Rough figures, taken from calculations and perturbed at random.

Entry for Bi in place of P at the interface of In0.5Al0.5P on In0.5Ga0.5P(001) (0.78×10¹⁴ per cm²): approximate r²SCAN E_seg (relative to bulk In₀.₅Ga₀.₅P) = about 0.1 eV.
Checked the approximate HSE06 with spin–orbit coupling conduction band offset (GaAs relative to In₀.₆₂₅Ga₀.₃₇₅P) for In0.625Ga0.375P/GaAs on GaAs(110) and got -0.1 eV.
The E_bind for neutral pair from neutral constituents (positive means attraction) obtained with approximate HSE for the V_O–F_O pair in monoclinic hafnia is 0.8 eV.
Applied to the Si₀.₅Ge₀.₅/Si(111) heterojunction with Zn on an interfacial Ge or Si site (1.95×10¹⁴ cm⁻²) (remark: the alloy is an ordered stand-in), approximate HSE gives the segregation energy from bulk Si as about -0.51 eV.
